Calculated results with some random noise added

## monoclinic ZrO2, Mo(i) diffusion, charge state +2, unpaired electrons: 2
approximate HSE06 results
remark: In HSE06 the form with 0 unpaired electrons is 0.13 eV lower, and its own barrier is 3.35 eV
migration barrier height along [1 0 1]: 2.44 eV

## hexagonal La2O3, Ta(i) diffusion, charge state +5
approximate r²SCAN results
2D migration barrier in the (0 0 1) plane: 1.66 eV

## tetragonal SnO, Mo(i) diffusion, charge state +2, unpaired electrons: 2
approximate r²SCAN results
remark: The search reached its limit of time before it had tried every likely hop, so a lower path is likelier than usual
2D migration barrier in the (0 0 1) plane: 1.46 eV

## bixbyite Y2O3, Al(i) diffusion, charge state +1
approximate r²SCAN results
ΔE_m for 3D migration: 1.05 eV

## ZrSiO4 (space group I41/amd), K migration by the interstitial mechanism, zircon-type, charge +1
approximate HSE06 results
migration barrier height along [0 0 1]: 0.06 eV

## diamond-cubic C, Al(i) diffusion, charge state +3
approximate r²SCAN results
ΔE_m for 3D migration: 2.48 eV

## zinc-blende ZnSe, diffusion of Zn-site Cu via Zn vacancies, charge state -3
approximate r²SCAN results
remark: The guest and the vacancy have formal charges of one sign, so they may repel, and be kept together only by the definition
ΔE_m for 3D migration: 1.73 eV

## ordered ferroelectric HfZrO4, Ti(i) diffusion, charge state +4
approximate HSE06 results
remark: The lowest form's or the saddle's largest moves, in the smaller cell and then in HSE06, add up to over 0.8 Å, so HSE06's value is less sure
migration barrier height along [1 0 0]: 3.12 eV

## bixbyite In2O3, Ga(i) diffusion, charge state +3
approximate r²SCAN results
ΔE_m for 3D migration: 0.84 eV

## zinc-blende ZnTe, Co(i) diffusion, charge state +1, unpaired electrons: 2
approximate r²SCAN results
remark: The search reached its limit of time before it had tried every likely hop, so a lower path is likelier than usual
ΔE_m for 3D migration: 0.21 eV

## 3C-SiC, diffusion of Si-site Ga via Si vacancies, charge state -2, unpaired electrons: 3
approximate r²SCAN results
remark: The lowest form has the vacancy as far from the guest as the definition allows, so they may repel, and be kept together only by the definition; If the spin changes on the way, to 1 unpaired electrons, the barrier in r2SCAN could be as low as 3.69 eV; If the spin changes on the way, to 1 unpaired electrons, the barrier in HSE06 could be as low as 3.60 eV
ΔE_m for 3D migration: 3.94 eV

## ZnS (space group F-43m), Ni migration by the interstitial mechanism, zinc-blende, charge +1, unpaired electrons: 1
approximate r²SCAN results
remark: The lowest form's or the saddle's largest moves, in the smaller cell and then in HSE06, add up to over 0.8 Å, so HSE06's value is less sure
ΔE_m for 3D migration: 0.41 eV

## wurtzite BeO, Cl(i) diffusion, charge state +1
approximate HSE06 results
2D migration barrier in the (0 0 1) plane: 1.59 eV

## rutile GeO2, Sn(i) diffusion, charge state +2
approximate r²SCAN results
remark: r2SCAN's barrier changed by -0.31 eV from the smaller supercell to the larger, so it may not be converged in the cell's size; In r2SCAN, at the highest saddle, a mostly filled level lies 0.25 eV above the host's conduction edge, so with that method's gap the defect may not hold this charge there
2D migration barrier in the (0 0 1) plane: 3.03 eV

## zinc-blende BN, diffusion of B-site Y via B vacancies, charge state -3
approximate HSE06 results
ΔE_m for 3D migration: 4.99 eV

## bulk 2H-WS2, Ca(i) diffusion, charge state +2
approximate r²SCAN results
remark: r2SCAN's barrier changed by -0.29 eV from the smaller supercell to the larger, so it may not be converged in the cell's size
2D migration barrier in the (0 0 1) plane: 1.52 eV

## TaN (space group P-6m2), F migration by the vacancy mechanism, WC-type, on N's site, paired with a vacancy of N
approximate r²SCAN results
2D migration barrier in the (0 0 1) plane: 3.55 eV

## hcp Ti, diffusion of Ti-site In via Ti vacancies
approximate r²SCAN results
2D migration barrier in the (0 0 1) plane: 0.81 eV

## rutile TiO2, K(i) diffusion, charge state +1
approximate HSE06 results
migration barrier height along [0 0 1]: 1.92 eV

## fluorite-type NiSi2, diffusion of Si-site P via Si vacancies
approximate r²SCAN results
ΔE_m for 3D migration: 1.23 eV

## zircon-type HfSiO4, S(i) diffusion, charge state +2
approximate r²SCAN results
migration barrier height along [0 0 1]: 1.74 eV

## corundum Al2O3, As(i) diffusion, charge state +5
approximate r²SCAN results
remark: r2SCAN's barrier changed by +0.56 eV from the smaller supercell to the larger, so it may not be converged in the cell's size
ΔE_m for 3D migration: 3.8 eV

## Si2N2O (space group Cmc21), Ar migration by the interstitial mechanism, orthorhombic, charge 0
approximate r²SCAN results
migration barrier height along [0 0 1]: 0.96 eV